Estimated by a model fitted to DFT

formula  theory  separation work [J m⁻²]
HfMo₂(111) on chromium aluminum carbide (0001)  ML-r2SCAN+rVV10  5.52